Output of a DFT surrogate for possibly hypothetical materials

When ML MoS2 contacted by Cu(110) is calculated with ML-r2SCAN+rVV10 with HSE06 band edges (remark: this method failed a lab check), the n-type SBH is 0.49 eV.
When Sc2Hf2O7 (space group C2/m) is calculated with ML-DD-r2SCANH with spin-orbit coupling, the predicted VBM–CBM gap is 7.49 eV.
When La8Zr3In5Co3Cu6Ru3 (space group P3m1) is calculated with ML-r2SCAN, the predicted VBM–CBM gap is 0.00 eV.
We ran ML-r2SCAN on K3In2ReP4O18(201) surface (space group P-1) (from the bulk band edges) and found that its IP is 6.43 eV.
We ran ML-r2SCAN on La2NTeF (space group C2/m) and found that its shear modulus G is 28.6 GPa.
We ran ML-r2SCAN on Zn5AlIn2 (space group I4/mcm) and found that its α_V/3 at 300 K is 24.0 10⁻⁶/K.
When Hf4Ta4Ti2P2O27 (space group P-1) is calculated with ML-HSE06, the predicted VBM–CBM gap is 4.38 eV.
When In2SiSe5 (space group Fdd2) is calculated with ML-r2SCAN+rVV10 (remark: without LO-TO splitting), the highest-frequency Γ mode without LO–TO splitting is 455 1/cm.
We ran ML-r2SCAN on non-crystalline Ga59Fe8B33 (remark: a learned potential made the glass; the modulus is about 15% above a fully relaxed glass's) and found that its modulus of elasticity is 104 GPa.
We ran ML-HSE06 on a substitutional Cr impurity at the Zn site (Cr_Zn) in YZn3N3 (space group P6_3/mmc) (remark: further charges may be stable) and found that its (1+/0) defect level above the top of the valence band is 1.25 eV.
When tetragonal AlGaAs2(100) [zincblende (110)] on top of rock-salt MgO(100), coincidence cell 2 is calculated with ML-r2SCAN+rVV10 (remark: this method failed a lab check), the interface separation energy is 0.49 J/m².
When Tl2YAuS3 (space group C2/c) is calculated with ML-r2SCAN, the m_e* is 0.39 m_e.
We ran ML-r2SCAN and r2SCAN+rVV10 on H3O8F (space group P3) and found that its clamped-ion dielectric permittivity ε(∞) is 2.35.
We ran ML-r2SCAN on NdYSc2O6(010) surface (space group P2_1/m) (remark: 4f levels left out) and found that its IP is 5.38 eV.
When K2Li2Zr2Ge3O12 (space group C2/c) is calculated with ML-r2SCAN, the m_e* is 0.61 m_e.
When ZnCu3(111) surface (space group Pm-3m) is calculated with ML-r2SCAN, the surface energy σ is 1.38 J/m².
When monolayer SnSe2 on Ru(10-10) is calculated with ML-r2SCAN+rVV10, the unrelaxed interfacial cleavage energy is 6.08 J/m².
We ran ML-r2SCAN on a dilute Ag solute in Mo (space group Im-3m) and found that its heat of solution with respect to the pure elemental solute is 1.98 eV.
When In0.125Al0.75Ga0.125N/AlN, strained to Al0.0625Ga0.9375N (0001) is calculated with ML-HSE06 with spin–orbit coupling (remark: this method failed a lab check), the ΔE_c (second layer relative to the first layer) is 0.94 eV.
We ran ML-r2SCAN on Ag3Ni on amorphous ZrO2 (remark: a learned potential made the glass; this method failed a lab check) and found that its metal gate effective work function is 4.09 eV.
When Cu vacancy migration in LiCu3O2 (space group Ibam) (ion charge: 2, path: the easiest) is calculated with ML-r2SCAN on a learned potential's paths, the migration energy is 0.53 eV.
When RhTaO4 (space group I4_1md) is calculated with ML-r2SCAN, the ε_elec from r2SCAN is 7.51.
We ran ML-r2SCAN on NaBe5N4 (space group C222_1) and found that its Drude plasma energy ħΩ_p is 2.05 eV.
When AlZr4S8 (space group F-43m) is calculated with ML-r2SCAN, the ΔE_f is -1.71 eV/atom.